Rough figures, taken from calculations and perturbed at random

1. LiTaO3 [R3c], Na migration by the interstitial mechanism, rhombohedral, charge +1: approximate HSE06 activation energy for migration (in all three dimensions) 1.77 eV
2. fluorite CaF2, Si interstitial, q = 0: approximate r2SCAN rate-limiting migration barrier (in all three dimensions) 0.11 eV
3. polar orthorhombic HfO2, C(O) diffusing via V(O) in charge state -2: approximate r2SCAN long-range migration barrier (along [0 0 1]) 3.02 eV
4. rhombohedral LaAlO3, interstitial Pt atoms [+2]: approximate HSE06 kinetic barrier to long-range diffusion (in all three dimensions) 3.78 eV
5. Ni, O in interstitial configuration, fcc: approximate r2SCAN migration barrier (in all three dimensions) 0.83 eV
6. Y3Al5O12, Ni_i in charge state +2, garnet, unpaired electrons: 2: approximate r2SCAN migration enthalpy (in all three dimensions) 0.56 eV
7. ZnSe, interstitially diffusing Hf with charge +4, zinc-blende: approximate r2SCAN (remark: In r2SCAN a form with the displaced host atom further from the guest, or the host further rearranged, lies up to 0.1 eV below the lowest compact form) migration barrier (in all three dimensions) 0.95 eV
8. MoS2, Fe atom at an interstitial site carrying total charge 0, bulk 2H, unpaired electrons: 2: approximate HSE06 (remark: By the program's test, r2SCAN's top is a crossing of two electronic states, and not a smooth saddle; In r2SCAN, at the highest saddle, 1.0 electrons are in levels that lie above the host's conduction edge or under 0.15 eV below it, so they may be the host's, and the defect may not hold this charge there) migration barrier (within the (0 0 1) plane) 0.49 eV